Crystal & Functional & Remark & Result \\
\hline
P42/nmc ZrO2(100) on I-42m Cu2ZnSiTe4(001) & ML-r2SCAN+rVV10 with HSE06 band edges & - & barrier height for holes going from ZrO2 to Cu2ZnSiTe4 -3.39 eV \\
NaCl-type LiH(100)/tetragonal AlGaAs2(112) [zincblende (110)] heterojunction & ML-r2SCAN+rVV10 with HSE06 band edges & - & barrier height for holes going from LiH to AlGaAs2 -1.55 eV \\
loellingite FeAs2(101)/cubic InP(111)A heterojunction, fit 3 & ML-r2SCAN+rVV10 with HSE06 band edges & - & barrier height for holes going from FeAs2 to InP 0.25 eV \\
orthorhombic ZnGeN2(010)/trigonal La2O3(01-11) heterojunction & ML-r2SCAN+rVV10 with HSE06 band edges & - & barrier height for holes going from ZnGeN2 to La2O3 0.95 eV \\
R-3m B(11-20) on I-42d CuGaSe2(110) & ML-r2SCAN+rVV10 with HSE06 band edges & - & barrier height for holes going from B to CuGaSe2 0.82 eV \\
Fm-3m PbS(100) on Pbca HfO2(010) & ML-r2SCAN+rVV10 with HSE06 band edges & - & barrier height for holes going from PbS to HfO2 3.10 eV \\
X1-La2SiO5(010)/stannite Cu2CdGeTe4(001) heterojunction & ML-r2SCAN+rVV10 with HSE06 band edges & - & barrier height for holes going from La2SiO5 to Cu2CdGeTe4 -2.86 eV \\
hexagonal BN(0001)/half-Heusler HoAuSn(110) heterojunction & ML-r2SCAN+rVV10 with HSE06 band edges & 4f levels left out & barrier height for holes going from BN to HoAuSn -3.50 eV \\